1. GaSb/In$_{0.625}$Ga$_{0.375}$As$_{0.5}$P$_{0.5}$ heterostructure, coherently strained to (001)-oriented GaSb: ML-HSE06 + spin-orbit coupling (remark: this method failed a lab check) band offset CBM(In$_{0.625}$Ga$_{0.375}$As$_{0.5}$P$_{0.5}$) − CBM(GaSb) -0.63 eV
2. Hf3NbVO11 (space group P21/m): ML-HSE06 estimated band gap 3.62 eV
3. LuB$_{2}$ deposited on InP(100): ML-r2SCAN interface energy 0.60 J/m^2
4. a-B$_{0.55}$Al$_{0.24}$W$_{0.21}$O$_{1.815}$: ML-r²SCAN+rVV10 (remark: a learned potential made the glass) dens. 3.35 g/cm³